| Crystal | Space group | System | Theory | ΔE for site exchange of a nearby atom pair [eV] |
|---|---|---|---|---|
| cubic CdCu3Ti4S12 (cadmium copper titanium sulfide) | Im-3 | Cu_Ti + Ti_Cu antisite pair, charge: 0 | ML-DFT (r2SCAN) | 0.91 |
| Bi2PoO5 | P21/c | Bi and Po on each other's sites, charge: 0 | ML-DFT (r2SCAN) | 0.31 |
| cubic Fe-Rh-Zn compound FeRh2Zn | Fm-3m | Rh_Zn + Zn_Rh antisite pair, charge: 0 | ML-DFT (r2SCAN) | 0.97 |
| monoclinic KCrZrS4 (potassium chromium zirconium sulfide) | Pm | S_Cr + Cr_S antisite pair, charge: 0 | ML-r2SCAN+rVV10 | 5.07 |
| tetragonal Si3O | P-4m2 | O_Si + Si_O antisite pair, charge: 0 | ML-DFT (r2SCAN) | 2.84 |
| orthorhombic CaB4 (calcium boride) | Pnma | Ca_B + B_Ca antisite pair, charge: 0 | ML-DFT (r2SCAN) | 7.94 |
| cubic CaZnSi (calcium zinc silicide) | P213 | Zn_Si + Si_Zn antisite pair, charge: 0 | ML-DFT (r2SCAN) | 0.87 |
| hexagonal Mg-Au-Al compound MgAu2Al | P63/mmc | Au_Al + Al_Au antisite pair, charge: 0 | ML-DFT (r2SCAN) | 1.58 |
| rhombohedral NaLaO2 (sodium lanthanum oxide) | R-3m | La_Na + Na_La antisite pair, charge: 0 | ML-DFT (r2SCAN) | 1.13 |
| orthorhombic V2SiO4 | Fddd | V–Si antisite pair, charge: 0 | ML-r2SCAN+U | 3.70 |
| tetragonal Zr-Fe-Ag-Pt compound Zr34Fe6Ag3Pt9 | P4/m | Pt_Ag + Ag_Pt antisite pair, charge: 0 | ML-DFT (r2SCAN) | 0.26 |
| hexagonal Ta-Pt compound TaPt2 | P6222 | Pt_Ta + Ta_Pt antisite pair, charge: 0 | ML-DFT (r2SCAN) | 2.52 |
| orthorhombic Sc-Fe-In compound Sc3Fe2In3 | Cmcm | Fe_In + In_Fe antisite pair, charge: 0 | ML-DFT (r2SCAN) | 0.66 |
| La2CrMgO | I4/mmm | Mg and Cr on each other's sites, charge: 0 | ML-DFT (r2SCAN) | 0.45 |
| cubic ZrPdSi (zirconium palladium silicide) | P213 | Pd_Si + Si_Pd antisite pair, charge: 0 | ML-DFT (r2SCAN) | 1.91 |
| Nb3Sn | R-3 | Sn and Nb on each other's sites, charge: 0 | ML-DFT (r2SCAN) | 0.80 |
| tetragonal V2TeO6 | P42/mnm | V–Te antisite pair, charge: 0 | ML-r2SCAN+U | 1.12 |
| orthorhombic Mg2GeS4 | Pnma | Ge_Mg + Mg_Ge antisite pair, charge: 0 | ML-DFT (r2SCAN) | 2.16 |
| orthorhombic GdAg4Si2 (gadolinium silver silicide) | Pnnm | Ag_Si + Si_Ag antisite pair, charge: 0 | ML-DFT (r2SCAN) | 0.82 |
| monoclinic TlGeTaO5 | C2/c | Ge_Ta + Ta_Ge antisite pair, charge: 0 | ML-DFT (r2SCAN) | 1.60 |
| hexagonal Hf-Cu-Bi compound Hf5CuBi3 | P63/mcm | Bi_Cu + Cu_Bi antisite pair, charge: 0 | ML-DFT (r2SCAN) | 1.90 |
| Sb2SiSe7 | P1 | Sb and Se on each other's sites, charge: 0 | ML-r2SCAN+rVV10 | 1.62 |
| AgSi2BP4 | I-42m | Si and B on each other's sites, charge: 0 | ML-DFT (r2SCAN) | 0.94 |
| trigonal Ru-Cu-Al compound RuCuAl3 | P3m1 | Al_Ru + Ru_Al antisite pair, charge: 0 | ML-DFT (r2SCAN) | 1.93 |
| Zr2V3Fe | R-3m | Fe and V on each other's sites, charge: 0 | ML-DFT (r2SCAN) | 0.19 |
| Y2W3O12 | Pba2 | Y and W on each other's sites, charge: 0 | ML-DFT (r2SCAN) | 5.22 |
| tetragonal Cs-Au-Bi compound CsAu4Bi4 | P42/nmc | Cs_Au + Au_Cs antisite pair, charge: 0 | ML-DFT (r2SCAN) | 2.22 |
| Ti3MgC2 | P-1 | Mg and Ti on each other's sites, charge: 0 | ML-DFT (r2SCAN) | 1.94 |
| InSbO3 | Pnma | In and Sb on each other's sites, charge: 0 | ML-r2SCAN+rVV10 | 1.75 |
| tetragonal Mg2Pd5GaB2 (magnesium palladium gallium boride) | P4/mbm | Ga_Mg + Mg_Ga antisite pair, charge: 0 | ML-DFT (r2SCAN) | 1.01 |
| tetragonal Ti-V-Co compound TiVCo2 | P4/mmm | Co–V antisite pair, charge: 0 | ML-DFT (r2SCAN) | 0.75 |
| orthorhombic Y6Bi6TeSeO24 | P222 | Bi_Se + Se_Bi antisite pair, charge: 0 | ML-DFT (r2SCAN) | 1.72 |